Predictions of a model fitted to DFT for real and hypothetical materials (not simulated directly)

Crystal  Space group  Functional  Electron-phonon resistivity at 300 K [uOhm cm]
AlCZr₂  P6₃/mmc, hexagonal  ML-r2SCAN  19.1
NbV3MoC3  P-6m2  ML-r2SCAN  29.7
Hf4Ta4SbN7  R-3m  ML-r2SCAN  45.2
C₂Hf₃In MAX phase  -  ML-r2SCAN  16.2
Co₂Hf₂Ni  Immm, orthorhombic  ML-PBEsol + spin-orbit coupling  47
NiTeAl3  Cmcm  ML-PBEsol  20.4
BiPd₃Te  R3, rhombohedral  ML-r2SCAN  39.9
Au₃SbSe₄  I4̄2m, tetragonal  ML-r2SCAN  103